Task: estimate the ML-DFT-r2SCAN result for Al₅Bi₆F₁₀ (space group Imm2).
Answer: energy of the lowest plasmon mode 2.4 eV

Q: What does ML-r²SCAN+rVV10 give for Ho₂As₅ (space group P2₁/m)?
A: The energy of the lowest plasmon mode is 17.3 eV.

Task: estimate the ML-DFT-r2SCAN result for BaY₄Zn₄ (space group P4₂/nmc).
Answer: energy of the lowest plasmon mode 11.6 eV

Task: estimate the ML-DFT-r2SCAN result for Yb₇EuAl₈In₈ (space group P1).
Answer: energy of the lowest plasmon mode 12.5 eV

Task: estimate the ML-DFT-r2SCAN result for LaScPd (space group Pnma).
Answer: energy of the lowest plasmon mode 11.4 eV

Task: estimate the ML-r²SCAN+U result for K₂FeRhO₆ (space group Fm3̄m).
Answer: energy of the lowest plasmon mode 2.3 eV

Q: What does ML-DFT-r2SCAN give for ZnCo₂As₂ (space group I4/mmm)?
A: The energy of the lowest plasmon mode is 18.4 eV.

Task: estimate the ML-DFT-r2SCAN result for Sc₅CuIn₃ (space group P6₃/mcm).
Answer: energy of the lowest plasmon mode 12.9 eV

Task: estimate the ML-r²SCAN+rVV10 result for La₆SiTe₂S₃ (space group C2/m).
Answer: energy of the lowest plasmon mode 12.2 eV

Task: estimate the ML-DFT-r2SCAN result for Mg₃Ga₃Bi (space group R3̄).
Answer: energy of the lowest plasmon mode 13.0 eV

Task: estimate the ML-r²SCAN+U result for VBi₃O₈ (space group R3̄m).
Answer: energy of the lowest plasmon mode 2.5 eV

Q: What does ML-DFT-r2SCAN give for La6Hf4Al5Ga18Au12 (space group P-3m1)?
A: The energy of the lowest plasmon mode is 13.5 eV.